Machine-learning estimates, not calculations

[estimated r2SCAN+rVV10] Fm-3m Co2FeAl(100) on P6/mmm MgB2(10-11): interfacial work of separation = 4.2 J/m^2